Neural-network predictions for possibly hypothetical materials (not simulated directly).

1. ZrGa2 contact on AlP(001): ML-r²SCAN interfacial energy 0.82 J m⁻²
2. Yb contact on Cd2SeTe(110): ML-r²SCAN interfacial energy -3.66 J m⁻²
3. ScIr on AlN(000-1): ML-r²SCAN interfacial energy 2.16 J m⁻²
4. YPt2 on AlGaN2(10-10): ML-r²SCAN interfacial energy 0.95 J m⁻²
5. NbCrN contact on AlGaN2(000-1): ML-r²SCAN interfacial energy -0.24 J m⁻²
6. LaPd5 contact on CdS(000-1): ML-r²SCAN interfacial energy -0.44 J m⁻²
7. NbCrN contact on BeTe(001): ML-r²SCAN interfacial energy 0.25 J m⁻²
8. ZrNi contact on AlN(0001): ML-r²SCAN interfacial energy 1.82 J m⁻²
9. ScRh3 on GaSb(110): ML-r²SCAN interfacial energy -0.13 J m⁻²
10. LaSi2 contact on GaN(000-1): ML-r²SCAN interfacial energy 0.49 J m⁻²
11. Ru2Si contact on Ge(001): ML-r²SCAN interfacial energy 0.80 J m⁻²
12. PdSi on GaN(10-10): ML-r²SCAN interfacial energy 1.12 J m⁻²
13. TiNi2Ga contact on ZnO(000-1): ML-r²SCAN interfacial energy -1.71 J m⁻²
14. PdGa on Si(001): ML-r²SCAN interfacial energy 0.86 J m⁻²
15. HfRu on GaSb(110): ML-r²SCAN interfacial energy 0.90 J m⁻²
16. YRh2 on CdTe(110): ML-r²SCAN interfacial energy 0.23 J m⁻²